Estimates for ideal, clean interfaces

With estimated r2SCAN+rVV10, we obtain for Pm-3m NbIr3(110) on P4/mmm TiAl(101) a W$_{sep}$ of 5.28 J m⁻².

Calculations on cubic CdF$_{2}$(110) on a rhombohedral Sr$_{3}$P$_{2}$O$_{8}$(0001) substrate with estimated r2SCAN+rVV10 yield a W$_{sep}$ of 0.85 J m⁻².

Calculations on FeB-type ZrGe(010) on a TiO$_{2}$(101) (I4$_{1}$/amd) substrate with estimated r2SCAN+rVV10 (remark: this method failed a lab check: work of separation) yield a W$_{sep}$ of 1.6 J m⁻².

With estimated r2SCAN+rVV10, we obtain for rhombohedral NiS(11-20) on a fcc Pb(100) substrate a W$_{sep}$ of 1.03 J m⁻².

With estimated r2SCAN+rVV10, we obtain for orthorhombic Y$_{4}$C$_{5}$(010) on an orthorhombic TiSi(001) substrate a W$_{sep}$ of 3.83 J m⁻².

Calculations on cubic SrHg(111) on a cubic ScPt(110) substrate with estimated r2SCAN+rVV10 yield a W$_{sep}$ of 1.71 J m⁻².

With estimated r2SCAN+rVV10, we obtain for hexagonal Tm(0001) on a trigonal La$_{2}$O$_{2}$S(0001) substrate (remark: this method failed a lab check: work of separation) a W$_{sep}$ of 1.76 J m⁻².

Calculations on cubic LaN(100) on a rhombohedral Sr$_{3}$P$_{2}$O$_{8}$(01-12) substrate with estimated r2SCAN+rVV10 yield a W$_{sep}$ of 0.8 J m⁻².

With estimated r2SCAN+rVV10, we obtain for orthorhombic Co$_{2}$Si(001) on a cubic ScS(100) substrate a W$_{sep}$ of 2.55 J m⁻².

With estimated r2SCAN+rVV10, we obtain for tetragonal SnO$_{2}$(110) on a cubic CsBr(110) substrate a W$_{sep}$ of 0.64 J m⁻².

Calculations on orthorhombic BaAu$_{2}$P$_{4}$(001) on a tetragonal ZrO$_{2}$(100) substrate with estimated r2SCAN+rVV10 yield a W$_{sep}$ of 1.04 J m⁻².

Calculations on P4/nmm TaMoN(001) on Pnnm CuSe2(101) with estimated r2SCAN+rVV10 yield a W$_{sep}$ of 1.47 J m⁻².

With estimated r2SCAN+rVV10, we obtain for hexagonal Ti(0001) on a rock-salt TbN(100) substrate (remark: this method failed a lab check: work of separation) a W$_{sep}$ of 3.27 J m⁻².

Calculations on trigonal Ta$_{2}$C(01-11) on a bcc Na(110) substrate with estimated r2SCAN+rVV10 yield a W$_{sep}$ of 1.37 J m⁻².

Calculations on Pnma Ca2SiO4(100) on P-3m1 Ba3MgNb2O9(11-20) with estimated r2SCAN+rVV10 yield a W$_{sep}$ of 1.19 J m⁻².

With estimated r2SCAN+rVV10, we obtain for Pnma PdSi(111) on I4/mcm Zr2Si(001) a W$_{sep}$ of 3.87 J m⁻².

With estimated r2SCAN+rVV10, we obtain for orthorhombic PtSi(100) on a monoclinic Co$_{2}$Al$_{9}$(101) substrate a W$_{sep}$ of 3.38 J m⁻².

Calculations on tetragonal Ti$_{4}$O$_{5}$(101) on a CaFe2O4-type SrY$_{2}$O$_{4}$(100) substrate with estimated r2SCAN+rVV10 (remark: this method failed a lab check: work of separation) yield a W$_{sep}$ of 1.74 J m⁻².

With estimated r2SCAN+rVV10, we obtain for fcc Th(110) on a cubic Ir$_{3}$Ge$_{7}$(110) substrate a W$_{sep}$ of 3.22 J m⁻².

Calculations on P63/mmc Ta2GaC(0001) on P63/mmc ScTe(10-10) with estimated r2SCAN+rVV10 yield a W$_{sep}$ of 1.61 J m⁻².

With estimated r2SCAN+rVV10, we obtain for P63/mmc AuSn(10-11) on P4/mmm BaNb4O6(001) a W$_{sep}$ of 1.03 J m⁻².

With estimated r2SCAN+rVV10, we obtain for P-4m2 Si3Ge(112) [diamond structure (110)] on R-3 CaSnO3(10-14) a W$_{sep}$ of 2.16 J m⁻².

With estimated r2SCAN+rVV10, we obtain for cubic Fe(110) on an orthorhombic AuSn$_{4}$(001) substrate a W$_{sep}$ of 2.56 J m⁻².

With estimated r2SCAN+rVV10, we obtain for cubic LaH$_{2}$(111) on a rhombohedral PtTe(0001) substrate a W$_{sep}$ of 1.98 J m⁻².

With estimated r2SCAN+rVV10, we obtain for rutile IrO$_{2}$(101) on a hexagonal Nb$_{2}$GaC(0001) substrate a W$_{sep}$ of 5.74 J m⁻².

Calculations on Pnma PtSi(011) on Fm-3m LiH(100) with estimated r2SCAN+rVV10 (remark: this method failed a lab check: work of separation) yield a W$_{sep}$ of 0.77 J m⁻².

Calculations on tetragonal MnF$_{2}$(100) on a trirutile MgSb$_{2}$O$_{6}$(101) substrate with estimated r2SCAN+rVV10 yield a W$_{sep}$ of 1.47 J m⁻².

Calculations on hexagonal Re(10-10) on a trigonal BaMg$_{2}$Sb$_{2}$(10-11) substrate with estimated r2SCAN+rVV10 (remark: this method failed a lab check: work of separation) yield a W$_{sep}$ of 1.7 J m⁻².

With estimated r2SCAN+rVV10, we obtain for hexagonal Tb(10-10) on a bcc Mo(110) substrate a W$_{sep}$ of 3.37 J m⁻².

With estimated r2SCAN+rVV10, we obtain for a NiAl(110)/ScPO$_{4}$(100) stack (remark: this method failed a lab check: a work of adhesion's change between two substrates) a W$_{sep}$ of 0.54 J m⁻².

Calculations on marcasite-type CuSe$_{2}$(101) on a tetragonal AgGaSe$_{2}$(101) substrate with estimated r2SCAN+rVV10 (remark: this method failed a lab check: work of separation) yield a W$_{sep}$ of 0.38 J m⁻².

With estimated r2SCAN+rVV10, we obtain for hexagonal PdTe(10-10) on an orthorhombic Au$_{2}$O$_{3}$(110) substrate (remark: this method failed a lab check: work of separation) a W$_{sep}$ of 2.18 J m⁻².